Approximate values: calculated results with some random noise added.

In approximate HSE06+SOC, the electron barrier from the first layer into the second associated with the interface of GaAs with In₀.₃₁₂₅Ga₀.₆₈₇₅As₀.₁₂₅P₀.₈₇₅ on GaAs(001) is about 0.18 eV.
Estimated electron barrier from the first layer into the second for In0.125Al0.875As/In0.3125Ga0.6875As on InP(001) (approximate HSE06+SOC): -0.44 eV.
If you need the electron barrier from the first layer into the second for the interface of InAs with InAs₀.₃₁₂₅P₀.₄₃₇₅Sb₀.₂₅ on InAs(001), approximate HSE06+SOC gives 0.2 eV.
For the interface of Hg₀.₁₈₇₅Zn₀.₈₁₂₅S₀.₈₁₂₅Te₀.₁₈₇₅ with Ge on Ge(110) (remark: this method failed a lab check: barrier for electrons), approximate HSE06+SOC gives the electron barrier from the first layer into the second as about 0.3 eV.
Entry for Al0.375Ga0.625As0.9375P0.0625/Al0.8125Ga0.1875As on GaAs(001): approximate HSE06+SOC electron barrier from the first layer into the second = about -0.4 eV.
The table lists the approximate HSE06+SOC electron barrier from the first layer into the second for In0.5625Al0.4375P/In0.3125Ga0.6875As0.8125P0.1875 on InP(001) as -0.61 eV.
Method: approximate HSE06+SOC; property: electron barrier from the first layer into the second; structure: Si0.84375Ge0.15625/Si0.59375Ge0.40625 on Si(001); value: about 0.02 eV.
